Machine-learning estimates for real and hypothetical materials

[ML-r2SCAN+rVV10] La2CoN2 (I4/mmm): K_0 = 123 GPa
[ML-r2SCAN] orthorhombic TaMg6Mo5 (Immm): K_0 = 99 GPa
[ML-r2SCAN] trigonal Sr4Al3Si9 (P-3m1), (0001)-oriented surface: work function = 3.75 eV
[an ML model of a dielectric-dependent hybrid + spin-orbit coupling] LaScO3/AgNbO3 interface, (001) orientation, at the in-plane lattice constant of NdGaO3 (remark: this method failed a lab check): CBM of AgNbO3 relative to LaScO3 = -3.26 eV